| formula | symmetry | functional | result |
|---|---|---|---|
| Hf1 N4 O2 | Fddd | ML-DFT-r2SCAN | high-frequency dielectric constant ε$_{∞}$ (r2SCAN) 4.52 |
| F8 Li2 Tc1 | C2/m | ML-r²SCAN+rVV10 and HSE06 | high-frequency dielectric constant 2.48 |
| Cd1 Mg3 Te4 | P-43m | ML-r²SCAN and r²SCAN+rVV10 | high-frequency dielectric constant 5.51 |
| O6 P1 Sb1 Zn1 | P-31c | ML-DFT-r2SCAN | high-frequency dielectric constant 3.69 |
| As8 Si11 Zn1 | C2/c | ML-DFT-HSE06 | high-frequency dielectric constant 9.5 |
| BaO2 | I4/mmm | ML-DFT-HSE06 | high-frequency dielectric constant 3.24 |
| Cu1 O2 Rh1 | P6$_{3}$/mmc | ML-HSE06, on the structure from B3LYP | HSE06 electronic dielectric constant 7.21 |
| Cs3 Gd1 O8 V2 | P2$_{1}$/m | ML-r²SCAN and HSE06 | high-frequency dielectric constant 3.13 |
| Cs2KMg3P3 | P4/nmm | ML-HSE06, on the structure from r²SCAN+rVV10 | HSE06 electronic dielectric constant 5.63 |
| Sr2CaCuNi2O6 | P4/n | ML-DFT-r2SCAN | high-frequency dielectric constant 5.80 |
| N2 Se2 Te1 Y4 | F-43m | ML-DFT-r2SCAN | high-frequency dielectric constant 7.20 |
| Cr2 K2 S6 U1 | C2/m | ML-DFT-HSE06 | high-frequency dielectric constant 5.33 |